Output of a DFT surrogate for known or invented materials (not calculations)

At the ML-HSE06 level, BaMg2Ti2O7(121) surface in No. 44 (from the bulk band edges) shows a valence band maximum below the vacuum level of 6.5 eV.
At the ML-HSE06 level, RbCa2Cl5(001) surface in No. 140 (from the bulk band edges) shows a valence band maximum below the vacuum level of 6.7 eV.
According to ML-r2SCAN, TlGa3P4(210) surface in No. 215 (from the bulk band edges) has a valence band maximum below the vacuum level of 5.1 eV.
According to ML-HSE06, Ga5P3Se2S(110) surface in No. 25 (from the bulk band edges) has a valence band maximum below the vacuum level of 6.0 eV.
According to ML-r2SCAN, the (001) surface of Ti2O3(NO3)2 in C2/m (from the bulk band edges) has a valence band maximum below the vacuum level of 8.6 eV.
According to ML-r²SCAN+U, NaLiNi2F6(21-31) surface in No. 146 (from the bulk band edges) has a valence band maximum below the vacuum level of 7.7 eV.
At the ML-HSE06 level, the (10-1) surface of Zn15Cr3Mo2N20 in P21/c (from the bulk band edges) shows a valence band maximum below the vacuum level of 5.6 eV.
According to ML-r2SCAN, SrSb2O6(0001) surface in No. 162 (from the bulk band edges) has a valence band maximum below the vacuum level of 5.2 eV.
According to ML-HSE06, the (101) surface of HfGeO4 in I41/a (from the bulk band edges) has a valence band maximum below the vacuum level of 7.9 eV.
According to ML-HSE06, the (100) surface of BeGa2O4 in Imma (from the bulk band edges) has a valence band maximum below the vacuum level of 8.0 eV.
At the ML-HSE06 level, ZnSnAs2(001) surface in No. 122 (from the bulk band edges) shows a valence band maximum below the vacuum level of 5.2 eV.
According to ML-HSE06, SrYAsO4(110) surface in No. 107 (from the bulk band edges) has a valence band maximum below the vacuum level of 5.3 eV.
At the ML-HSE06 level, Ca2CrN3(001) surface in No. 2 (from the bulk band edges) shows a valence band maximum below the vacuum level of 4.6 eV.
According to ML-r²SCAN+U, Ba4Mn3O10(010) surface in No. 64 (from the bulk band edges) has a valence band maximum below the vacuum level of 3.9 eV.
At the ML-r2SCAN level, In2GeS4(100) surface in No. 12 (from the bulk band edges) shows a valence band maximum below the vacuum level of 5.1 eV.
At the ML-HSE06 level, the (10-10) surface of AcBr3 in P63/m (from the bulk band edges) shows a valence band maximum below the vacuum level of 8.0 eV.